About these data: all values are estimated by a machine-learned model of the named method and are neither calculated nor measured. Some random noise has been added.

Here the interstitial binding energy (relative to the existing neutral cluster and a distant neutral interstitial, positive if bound) for the Pd_i defect held at a vacant site bordered by one P in substitutional positions in Si-I is given by ML-estimated HSE06 as about 4.1 eV.
For the bulk-to-interface transfer energy (dopant energy at the best interface site minus that in the semiconductor) of the arsenic-on-Si substitution placed at the Ta2Si (CuAl2 type)-on-Si(100) interface (remark: an idealized interface), ML-estimated r²SCAN yields -0.3 eV.
For an interface holding an amount of aluminum equivalent to 3/4 ML between Cu(111) and HfSiO4(100) (remark: not checked against measurements), we find the ML-estimated r²SCAN relaxed interfacial work of separation to be 0.7 J/m2.
Method: ML-estimated HSE06; property: E<sub>bind</sub> (neutral pair from neutral constituents, isolated defects minus complex); structure: a Cl<sub>i</sub>-Li<sub>i</sub> pair in cubic diamond (C); value: 3.55 eV.
Based on ML-estimated HSE06, the E<sub>bind</sub> for neutral defects (positive if bound) for Se on Si's site next to Sn on Si's site in diamond cubic Si (Fd-3m) is estimated at 0.5 eV.
The binding energy Eb (> 0 is attractive) for neutral pair from neutral constituents for a vacancy of Si next to interstitial Fe in zinc-blende SiGe (F-43m, an ordered alloy), according to ML-estimated HSE06, is 3.1 eV.
For a system consisting of a complex of a vanadium dopant on a Hf site and the vanadium interstitial in zircon-type HfSiO4, the ML-estimated HSE06 binding energy for neutral pair from neutral constituents (positive if bound) is 3.5 eV.
We report the ML-estimated r2SCAN+rVV10 separation energy per unit area (after relaxation, impurity kept on the side that minimizes the energy) for the Pd(111)/C-terminated WC(0001) stack with 0.85 ML of carbon between the layers (remark: this method has passed no lab check, and failed one on pairs that react) as 3.28 J/m2.
